Estimates from a network trained on simulations for materials that may not exist (not first-principles results):

Calculations on Ag3 Ba5 in I4/mcm with ML-DFT (r2SCAN) yield a formation energy of -0.19 eV per atom. Calculations on Co7 Fe2 Ru2 V1 Y1 in P4/mmm with ML-DFT (r2SCAN) yield a formation energy of -0.03 eV per atom. Calculations on As1 Ga2 Ni3 in Pmma with ML-DFT (r2SCAN) yield a formation energy of -0.33 eV per atom. With ML-DFT (r2SCAN), we obtain for Ag3 Ge6 In1 O24 Ru2 in P1̄ a formation energy of -1.24 eV per atom.